Estimates for ideal, clean interfaces

Compound, Theory, Work per unit area to separate the interface into two free surfaces [J/m²]
cubic YP(100) grown on L12 ThRh3(100), ML-r2SCAN+rVV10, 4.3